Machine-learning estimates for materials that may not exist (not calculations)

Calculations on Ga_{Al} in Al4Sb3P (P-43m) with ML-r2SCAN+rVV10 with HSE06 band edges (remark: further charges may be stable) yield a (0/1-) thermodynamic transition level above the valence band edge of 1.66 eV.
With ML-r2SCAN with HSE06 band edges, we obtain for O_{S} in wurtz-stannite CdAg2GeS4 (at the allowed chemical potentials that minimize its formation energy) (remark: further charges may be stable) a defect formation energy E^f for a mid-gap Fermi level of 0.64 eV.
With ML-DFT-HSE06, we obtain for the (130) surface of Li2SiP2 (Ibam) (from the bulk band edges) a VBM depth below vacuum of 4.36 eV.
With ML-DFT-r2SCAN, we obtain for Sr3La3In8Si2 (Pca21) an estimated bandgap of 0.00 eV.
Calculations on Pt3La in contact with SiO2 with ML-DFT-r2SCAN (remark: a learned potential made the glass; this method failed a lab check) yield an EWF of 3.74 eV.
With ML-HSE06 on a learned potential's paths, we obtain for vacancy-mediated iron self-diffusion in Ti6Fe2O15 (Pmm2) (ion charge: 2, path: the easiest) a diffusion energy barrier of 1.57 eV.
With ML-DFT-r2SCAN, we obtain for PdAu3 (P4/nmm) a ΔE_f of -0.06 eV atom⁻¹.
Calculations on a-Hf30.1Nb6.6O36N27.2 with ML-r2SCAN+rVV10 (remark: a learned potential made the glass) yield an E_form of -2.70 eV atom⁻¹.
With ML-RPBE, we obtain for an AlPt4Sr2Si3(104) slab (P-4m2) a DFT (RPBE) adsorption energy for Cl* of -1.73 eV.
Calculations on a-Si23.8Na11.3Ti3.9O61 with ML-DFT-r2SCAN (remark: a learned potential made the glass) yield a static relative permittivity of 6.05.
With ML-r2SCAN+rVV10, we obtain for Ba3GeSe5 (I4/mcm) (at 300 K) an isotope-pure lattice thermal conductivity (LTC) of 0.59 W m-1 K-1.
With ML-DFT-r2SCAN, we obtain for ErBi on AlGaN2(10-10) a specific interface energy γ_i of 0.42 J m-2.